Machine-learning estimates:

We ran ML-r2SCAN+rVV10 with HSE06 band edges on a face-centered cubic Pt(110)/orthorhombic Rb2PtS2(011) Schottky contact (remark: this method failed a lab check) and found that its electron Schottky barrier is 0.95 eV. When a pyrite CuS2(100)/hexagonal BN(0001) Schottky contact is calculated with ML-r2SCAN+rVV10 with HSE06 band edges (remark: this method failed a lab check), the electron Schottky barrier is 3.93 eV. We ran ML-r2SCAN+rVV10 with HSE06 band edges on a face-centered cubic Pt(110)/orthorhombic BiVO4(001) Schottky contact (remark: this method failed a lab check) and found that its electron Schottky barrier is 0.91 eV. When R-3m Y2C(0001) on Fm-3m CdF2(111) is calculated with ML-r2SCAN+rVV10 with HSE06 band edges (remark: this method failed a lab check), the electron Schottky barrier is 0.00 eV.